CdS2Zn [Pmn21, orthorhombic], calculated at 300 K by ML-r²SCAN => median free path (heat carriers) 143 nm
BeO6Sr2Te [C2/m, monoclinic], calculated at 300 K by ML-r²SCAN => median free path (heat carriers) 4.6 nm
As4CoNiO8 [C2, monoclinic], calculated at 300 K by ML-r²SCAN => median free path (heat carriers) 29.5 nm
Ag2BaS2Se2Ti [C2, monoclinic], calculated at 300 K by ML-r²SCAN+rVV10 => median free path (heat carriers) 8.0 nm